Ba2La2O5 (C2/m)
functional: ML-r2SCAN shifted to the HSE06 gap
zero-frequency electronic refractive index: 1.95

RbS3Se (P-1)
functional: ML-r2SCAN+rVV10 shifted to the HSE06 gap
zero-frequency electronic refractive index: 2.28

Cr2K2NpSe6 (C2/m)
functional: ML-r2SCAN+rVV10 shifted to the HSE06 gap
zero-frequency electronic refractive index: 2.58

Hg3OsO2F6 (R-3m)
functional: ML-r2SCAN+rVV10 shifted to the HSE06 gap
zero-frequency electronic refractive index: 2.03